Crystal & Space group & Case & Method & Remark & Formation energy with Fermi level at valence band top (charge +1) [eV] \\
\hline
ordered Cd$_{0.25}$Zn$_{0.75}$Se & P$\bar{4}$m2, tetragonal & $\mathrm{Co_{Cd}}$, under the most favorable growth conditions for the defect & ML-r2SCAN+rVV10 with HSE06 band edges & further charges may be stable & 0.04 \\
ordered Mg$_{0.5}$Hg$_{0.25}$Zn$_{0.25}$S & I$\bar{4}$2m, tetragonal & $\mathrm{Dy_{Zn}}$, under the most favorable growth conditions for the defect & ML-r2SCAN with HSE06 band edges & further charges may be stable & -0.51 \\
barium vanadium nitride (Ba$_2$VN$_3$) & Cmce, orthorhombic & $\mathrm{W_{V}}$, under the most favorable growth conditions for the defect & ML-r2SCAN with HSE06 band edges & further charges may be stable & -1.74 \\
Na$_2$Sr$_2$(SO$_4$)$_3$ & Pbcn, orthorhombic & $\mathrm{O_{i}}$, under the most favorable growth conditions for the defect & ML-r2SCAN with HSE06 band edges & further charges may be stable & 1.91 \\
HgZn$_2$Te$_2$Se & Cmc2$_1$, orthorhombic & $\mathrm{Ce_{Zn}}$, under the most favorable growth conditions for the defect & ML-r2SCAN+rVV10 with HSE06 band edges & further charges may be stable & 1.03 \\
ordered Hg$_{0.5}$Cd$_{0.5}$Te & Pmn2$_1$, orthorhombic & $\mathrm{Nd_{Hg}}$, under the most favorable growth conditions for the defect & ML-r2SCAN+rVV10 with HSE06 band edges & further charges may be stable & 0.74 \\
scandium selenide (Sc$_2$Se$_3$) & C2/m, monoclinic & $\mathrm{Hf_{Sc}}$, under the most favorable growth conditions for the defect & ML-r2SCAN with HSE06 band edges & further charges may be stable & -1.33 \\
AgP15 & P-1 & interstitial H, in the growth that favours it most & ML-r2SCAN+rVV10 with HSE06 band edges & further charges may be stable & 0.31 \\